Values estimated by a neural network (not calculations):

When AgCu₂AsS₄ (I4̄) is calculated with ML-r²SCAN, the band gap Eg neglecting spin-orbit coupling (r2SCAN) is 0.43 eV.
We ran ML-r²SCAN on Ca₆V₇AsRh₂ (I4/mmm) and found that its bulk modulus of elasticity is 47 GPa.